Estimated by a model fitted to DFT

Compound, Symmetry, System, Theory, Remark, Result
Si (silicon), -, hydrogen interstitial adjacent to a vanadium interstitial, ML-estimated DFT-HSE06, -, "E_bind (H_i′ + vanadium_i• → (H_i-vanadium_i)×, > 0 is attractive) 1.86 eV"
zincblende Si0.5Ge0.5, -, "(Be_Si–F_i) defect complex, ordered alloy phase", ML-DFT-HSE06, -, "E_bind (neutral pair from neutral constituents, > 0 is attractive) 1.88 eV"
α-quartz SiO2, P3221, B on Si's site next to interstitial N, ML-predicted DFT-HSE06, -, "E_bind (Fermi energy at the valence band edge, > 0 is attractive) 2.4 eV"
cubic Y2O3, Ia-3, La on Y's site next to P on Y's site, estimated DFT-HSE06, shallow levels aren't counted, (2+/0) transition level below the conduction band 1.91 eV
α-Al2O3, R-3c, Nb on Al's site next to interstitial H, surrogate DFT-HSE06, -, "E_bind (Nb_Al• + H_i• → (Nb_Al-H_i)••, > 0 is attractive) -0.29 eV"
C (carbon), Fd-3m, (As_C–Li_i) defect complex, ML-DFT-HSE06, shallow levels aren't counted, (2+/1+) double donor level above the valence band 2.56 eV
HfSiO4 (hafnium silicate), I41/amd, "vanadium diffusing interstitially, zircon-type, 3+ charge state", estimated DFT-HSE06, -, migration barrier 0.72 eV
CuAu-I ordered In0.5Ga0.5As, -, "(F_i–H_i) defect complex, ordered alloy phase", ML-estimated DFT-HSE06, -, "E_bind (F_i′ + H_i• → (F_i-H_i)×, > 0 is attractive) 0.77 eV"
ZnTe, F-43m, Si on Te's site next to a vacancy of Zn, ML-estimated DFT-HSE06, -, "E_bind (Fermi energy at the valence band edge, > 0 is attractive) 1.01 eV"
2H-tungsten disulfide, P63/mmc, (Ca_W–Se_S) defect complex, estimated DFT-HSE06, -, "E_bind (Fermi energy at the valence band edge, > 0 is attractive) 0.24 eV"
m-hafnium oxide, -, (K_Hf–Si_Hf) defect complex, surrogate DFT-HSE06, shallow levels aren't counted, (1+/0) donor level below the conduction band 4.71 eV
cubic boron arsenide, F-43m, (N_i–Na_i) defect complex, ML-predicted DFT-HSE06, -, "E_bind (N_i× + Na_i• → (N_i-Na_i)•, > 0 is attractive) 0.58 eV"